Machine-learning estimates.

Crystal & Space group & Case & Functional & Remark & Ionization potential (IP) [eV] \\
\hline
Nb2Rh2GaAl & I-42d & (110) surface, from the bulk band edges & ML-HSE & - & 4.6 \\
orthorhombic ZrHgF$_{6}$ (110) surface & Cmme, No. 67 & from the bulk band edges & ML-r²SCAN & - & 9.3 \\
monoclinic TiSr$_{2}$OF$_{6}$ (010) surface & Cc, No. 9 & from the bulk band edges & ML-HSE & - & 9.1 \\
rhombohedral Co$_{2}$Ba$_{2}$FrF$_{9}$ (10$\bar{1}$4) surface & R3m, No. 160 & from the bulk band edges & ML-r2SCAN+U & - & 5.7 \\
monoclinic Cs$_{4}$P$_{2}$S$_{6}$·6H$_{2}$O (010) surface & P2$_{1}$/c, No. 14 & from the bulk band edges & ML-HSE & - & 5.5 \\
orthorhombic HgMg$_{2}$S$_{3}$ (310) surface & Cmc2$_{1}$, No. 36 & from the bulk band edges & ML-HSE & - & 7.0 \\
orthorhombic TiCaN$_{2}$ (001) surface & Pmmn, No. 59 & from the bulk band edges & ML-r²SCAN & - & 3.0 \\
monoclinic ZrCa$_{2}$O$_{4}$ (001) surface & C2/m, No. 12 & from the bulk band edges & ML-HSE & - & 6.4 \\
rhombohedral GdRbS$_{2}$ (0001) surface & R$\bar{3}$m, No. 166 & from the bulk band edges & ML-HSE & - & 2.2 \\
tetragonal NiCaBaF$_{6}$ (101) surface & P4$_{2}$22, No. 93 & from the bulk band edges & ML-HSE & - & 7.8 \\
Mg3HgSn2Se8 & C2/m & (100) surface, from the bulk band edges & ML-r2SCAN+rVV10 & - & 6.1 \\
orthorhombic Cu$_{2}$GeTeS$_{2}$ (010) surface & Imm2, No. 44 & from the bulk band edges & ML-r2SCAN+rVV10 & - & 4.7 \\
orthorhombic Sn$_{2}$BaO$_{3}$ (010) surface & Pcca, No. 54 & from the bulk band edges & ML-HSE & - & 5.1 \\
cubic Dy$_{2}$Ge$_{2}$O$_{7}$ (210) surface & Fd$\bar{3}$m, No. 227 & from the bulk band edges & ML-HSE & 4f levels left out & 7.5 \\
monoclinic MoAl$_{4}$LiSr$_{2}$F$_{20}$ (100) surface & C2/c, No. 15 & from the bulk band edges & ML-HSE & - & 6.7 \\
tetragonal BeMgTe$_{2}$ (110) surface & I$\bar{4}$2d, No. 122 & from the bulk band edges & ML-HSE & - & 5.9 \\